crystal, symmetry, case, theory, remark, result
Cd3BiAuS5, "P-1, #2", antisite Au on the Bi sublattice (AuBi), ML-r²SCAN+rVV10 with HSE06 band edges, further charges may be stable, ε(+/0) − Ev 0.3 eV
rutile-type SnO2(101)–Ga(010) interface, -, -, ML-r²SCAN+rVV10, this method failed a lab check, ideal work of separation (W_sep) 1.9 J/m2
RuPd2, "Cmc2_1, #36", -, ML-optB86b-vdW, -, heat of formation 0.1 eV per atom
BeGe2P2, Pnna, P vacancy, ML-DD-RSH-CAM, further charges may be stable, ε(+/0) − Ev 0.3 eV